Estimates, from a fitted model

For each compound: ML-estimated atomic volume [Å³ per atom]; ML-estimated Debye temperature [kelvins]
Li0.1K0.9N3 16.2, 302
GdHSe2S8 23, 196
ScP2H7CSO8 (space group P2/c) 10.8, 339
Nd3InFeSe7 25, 217
Nb3CoO8 11.3, 512
KEr2Cu3S5 20, 286
Ge2S3 23, 222
Sr2FeSO6 12.7, 402
Ca2Fe2S2OF2 15.2, 355
Sr2PH 25, 288
In2MoSe6 (space group P2/c) 25, 172
SrH8Si2I2N4O2 14.5, 267
Si12H16Cl4I2O6Pd 17.5, 217
Sc5As4S 20, 397
Cu4Tb6O13 12.3, 385
K3MoNO3 20, 253
Sr2La5Br9 33, 171
KTlV2H2O7 14.3, 254
Eu5Na11In8Bi9Sb6 31, 145
Sr2GdInSe5 28, 212
Tl4CrTe6 32, 114
Ba2B5H3S11 21, 236
CoO13 14.5, 261
Cs4Cu3Lu9S17 24, 243
CSeO 23, 144
RbPF6 15.0, 202
K2MnFeNa6Br6O2 25, 215
KSeF5 16.5, 202
Te2PdSe2O8F2 15.0, 246
Sn(BF4)F 14.0, 229
ZnCl2O10 16.0, 231
Rb4BaV2Te8 (space group Ibam) 39, 121